Estimated by a model fitted to DFT

Compound & Theory & Work of separation W_sep [J/m^2] \\
\hline
cubic Fe (100) on a tetragonal WB (001) substrate & estimated r²SCAN+rVV10 & 4.96 \\